Machine-learning estimates, not calculations

orthorhombic SiS2(110) covered by cubic Ca(100); ML-r2SCAN+rVV10 (remark: this method failed a lab check: work of separation); work of interfacial separation 0.44 J/m2